Estimated by a model fitted to DFT

formula  space group  system  theory  remark  result
hafnon, HfSiO4  -  nearest-neighbour configuration of one Ti atom in place of a host Si atom and As substituting for Hf  ML-estimated HSE06  shallow levels aren't counted  thermodynamic charge transition level (-3/-4) from the valence band 6.15 eV
monoclinic HfO2  P21/c  Nb_Hf substitution next to a P atom occupying a Hf site  estimated HSE06  shallow levels aren't counted  transition level above valence band (-2/-4) 5.2 eV
crystalline InGaZnO4, with Ga and Zn ordered in rows  -  complex of Re on the Ga sublattice and W on the Ga sublattice at nearest-neighbour separation  surrogate HSE06  shallow levels aren't counted  thermodynamic charge transition level (+2/+1) from the valence band 2.6 eV
theta-aluminum(III) oxide  C2/m, no. 12  complex of a vanadium interstitial defect and O on the Al site  ML-estimated HSE  shallow levels aren't counted  (0/-1) level relative to the valence band maximum 4.4 eV
alpha-quartz SiO2  P3221  single Be atom replacing Si with the S-on-O substitution as its nearest neighbour  ML-estimated HSE06  shallow levels aren't counted  0/-1 charge-state transition energy above the VBM 3.97 eV
zinc-blende GaAs  -  Ba on Ga's site next to Te on As's site  ML-estimated HSE06  shallow levels aren't counted  +1/0 ionization level above the VBM 0.1 eV
quartz-type GeO2  -  Al_Ge-Cu_Ge pair  ML-predicted HSE06  shallow levels aren't counted  location of ε(-3/-4) above the valence band edge 4.9 eV
diamond (C)  -  Ga on C's site next to Zr on C's site  estimated HSE06  shallow levels aren't counted  transition level for +2/+1 relative to the VBM 0.3 eV
hexagonal La2O3  -  S_O-Fe_i pair  ML-estimated HSE06  shallow levels aren't counted  (+2/+1) level measured from the valence band maximum 2.73 eV
tetragonal SrTiO3  -  Zr occupying one Sr site adjacent to the Be-on-Ti substitution  ML-predicted HSE06  shallow levels aren't counted  (+2/0) level measured from the valence band maximum 0.82 eV
wurtzite AlN  P63mc  interstitial Mn next to interstitial vanadium (V, which isn't a vacancy)  estimated HSE06  shallow levels aren't counted  (+2/+1) charge transition level above the VBM 2.91 eV
c-Si  -  vacancy on the Si site next to a Co interstitial  ML-predicted HSE06  shallow levels aren't counted  transition level above valence band (+1/0) 0.13 eV
beta-Ga2O3  C2/m  Mo in place of one Ga atom next to a missing O atom  ML-predicted HSE06  shallow levels aren't counted  (+5/+4) level measured from the valence band maximum 0.73 eV
4H-SiC  -  first-neighbour pair formed by the Co interstitial and the H_i defect  ML-HSE06  shallow levels aren't counted  transition level above valence band (0/-1) 3.09 eV
ZnO (zinc oxide)  -  complex formed by the vanadium interstitial and a zinc monovacancy  ML-DFT-HSE06  shallow levels aren't counted  transition level ε(+/0) measured from the VBM 2.27 eV
Hf0.5Zr0.5O2 in hafnia's polar orthorhombic form, with Hf and Zr in alternate (001) planes  -  Ge on the Zr site paired with Mg in place of one Hf atom  estimated HSE06  shallow levels aren't counted  +1/0 ionization level above the VBM 0.85 eV
monoclinic ZrO2  -  nearest-neighbor pair of substitutional Zr on the O sublattice and Nb substituting for Zr  surrogate HSE06  shallow levels aren't counted  +3/+2 level relative to the VBM 3.21 eV
rhombohedral LaAlO3  R-3c  Li at an interstitial site in the first coordination shell of the Ta-on-Al substitution  ML-estimated HSE06  shallow levels aren't counted  (+2/+1) level measured from the valence band maximum 4.59 eV
β-Si3N4  P63/m  single Li interstitial directly beside substitutional Zr on the Si site  ML-predicted HSE06  shallow levels aren't counted  0/-1 level, VBM-referenced 4.27 eV
CuAu-I ordered InGaAs2  -  substitutional Cd on the In sublattice paired with Fe substituting for Ga, an ordered alloy  estimated HSE06  shallow levels aren't counted  location of ε(0/-1) above the valence band edge 0.15 eV
wurtzite BeO  -  nearest-neighbour configuration of P occupying one Be site and B occupying one Be site  ML-predicted HSE06  shallow levels aren't counted  ε(0/-2) − E_V 7.47 eV
bixbyite In2O3  -  B on In's site next to Te on O's site  ML-HSE06  shallow levels aren't counted  ε(+2/0) − E_V 1.56 eV
wurtzite GaN  -  substitutional Cd on the Ga site in the first coordination shell of Zn substituting for Ga  ML-estimated HSE06  shallow levels aren't counted  E(0/-1) − E_VBM 0.43 eV
cubic Sc$_{2}$O$_{3}$  Ia$\bar{3}$, #206  vanadium at an interstitial site neighboring a S atom occupying an O lattice site  ML-HSE06  shallow levels aren't counted  charge-state transition level (+1/0) referenced to the VBM 4.59 eV